These calculated values have been blurred a little, so none is exact

magnesia, diffusion of interstitial nickel, neutral | approximate r2SCAN meta-GGA | migration energy (E_m) for three-dimensional transport: 0.58 eV
carbon in Fd-3m, diffusion of interstitial helium, diamond-cubic, neutral | approximate r2SCAN meta-GGA | migration energy (E_m) for three-dimensional transport: 2.27 eV
gallium(III) phosphide, diffusion of interstitial silicon, +2 charge state | approximate HSE06 hybrid DFT | migration energy (E_m) for three-dimensional transport: 0.77 eV
In2O3 in Ia-3, W migration by the interstitial mechanism, bixbyite, charge +6 | approximate r2SCAN meta-GGA (remark: r2SCAN's barrier changed by -1.14 eV from the smaller supercell to the larger, so it may not be converged in the cell's size; In r2SCAN a form with the displaced host atom further from the guest, or the host further rearranged, lies up to 1.2 eV below the lowest compact form) | migration energy (E_m) for three-dimensional transport: 1.75 eV
germanium oxide in P4₂/mnm, vacancy-assisted diffusion of substitutional tantalum on germanium sites, rutile, -3 charge state | approximate r2SCAN meta-GGA | migration barrier height along [0 0 1]: 3.9 eV